These calculated values have been blurred a little, so none is exact

We ran approximate HSE06 on Y on Hf's site next to Zr on Hf's site in monoclinic HfO2 (space group P21/c) and found that its (+/0) donor level above the valence band is -0.44 eV.

We ran approximate HSE06 on N_O-N_O in B1 magnesium monoxide and found that its (-/2-) double acceptor level above the valence band is 3.57 eV.